Estimated by a model fitted to DFT

compound	method	remark	W_sep [J m-2]
P63/mmc Tb(10-11) on top of P-3m1 Li2CeP2(0001)	ML-r2SCAN+rVV10	this method failed a lab check: work of separation	1.71